Output of a DFT surrogate (not calculations):

When As$_2$TeSe$_2$ (P2$_1$/c) is calculated with ML-r2SCAN+rVV10, the bulk elastic modulus is 20.8 GPa.

We ran ML-r²SCAN on Hf$_2$Rh$_2$Al (Immm) and found that its bulk elastic modulus is 170 GPa.

When Sc5Mn2N7 (Cmmm) is calculated with ML-r²SCAN, the bulk elastic modulus is 197 GPa.

We ran ML-r2SCAN+rVV10 on Ti2Ru4GeSi (I41/amd) and found that its bulk elastic modulus is 263 GPa.

We ran ML-r²SCAN on Sr$_2$MgRhO$_5$ (Cmc2$_1$) and found that its bulk elastic modulus is 104 GPa.

We ran ML-r²SCAN on Hf$_3$Ir (P4/mmm) and found that its bulk elastic modulus is 144 GPa.

When CoPdPtAu (P4mm) is calculated with ML-r²SCAN, the bulk elastic modulus is 191 GPa.

When Ta$_5$Cu (Cmmm) is calculated with ML-r²SCAN, the bulk elastic modulus is 198 GPa.

We ran ML-r²SCAN on K$_2$ZrRhO$_5$ (P$\bar{3}$1m) and found that its bulk elastic modulus is 100 GPa.

When Sr$_7$B$_{30}$ (I$\bar{4}$m2) is calculated with ML-r2SCAN+rVV10, the bulk elastic modulus is 126 GPa.

We ran ML-r²SCAN on Fe3W2Be (P4/mmm) and found that its bulk elastic modulus is 198 GPa.

We ran ML-r²SCAN on Sr$_2$AuSn$_3$ (Pmm2) and found that its bulk elastic modulus is 43.1 GPa.